Values estimated by a neural network for known or invented materials

At the ML-r²SCAN level, the cerium iridium platinum nitride CeIrPt2N (space group P4mm) shows an enthalpy of formation of -0.8 eV/atom.
At the ML-r2SCAN+rVV10 level, the (11-20) surface of rubidium plutonium zirconium sulfide Rb4Pu3ZrS8 (space group R-3m) shows an E_vac − EF of 2.5 eV.